Machine-learning estimates, not calculations

{"compound": "Pmmn Cu3Sn(001) on I4/mmm Ba2SnO4(001)", "method": "ML-estimated r²SCAN+rVV10", "remark": "this method failed a lab check: work of separation", "work of separation [J/m²]": 0.9}
{"compound": "AgGaSe2(101)/CuGaO2(01-12)", "method": "ML-estimated r²SCAN+rVV10", "work of separation [J/m²]": 0.86}